Estimates, from a fitted model

For each compound: ML-estimated highest optical mode frequency [cm⁻¹]; ML-estimated Debye temperature θ_D [kelvins]; ML-estimated heat conductivity [W/(m K)]
Y0.992La0.008As0.99P0.01O4 is 890, 488, 9.7
NaNd(WO4)2 is 920, 323, 2.47
ZrCdO3 is 650, 432, 5.2
Fe2.77Ti0.23O4 is 680, 531, 5.6
KCrSn2O6 is 790, 435, 3.95
Na3NO4 is 1200, 398, 2.02
Ti3N4 (titanium(IV) nitride) is 740, 768, 7.1
KSr(BH4)3 is 2400, 335, 2.47
I0.02Cl0.98 is 520, 145, 1.06
ScPbO3 is 640, 382, 2.90
Zn0.8Fe0.2S is 340, 327, 4.49
Li0.32Na0.08WO3 is 1000, 373, 3.22
CrAs0.3Sb0.7 is 270, 336, 8.9
CsFe2ClO6 is 990, 262, 2.04
Ba2KIO6 is 720, 323, 1.42
PdIr2S4 is 410, 277, 9.4
Rb2Gd2Ti3O10 is 840, 442, 1.67
CaScCoO4 is 690, 582, 3.80
Zn0.92Cd0.08Se is 220, 266, 5.9
H2KMnGe6O6 is 1400, 286, 2.11
Sr2Fe0.63Ni0.37TeO6 is 760, 421, 2.80
Ca3As2O8 is 890, 449, 2.96
VFeWO7 [P-1, No. 2] is 1000, 347, 2.48
K3Au2F11 is 560, 193, 1.29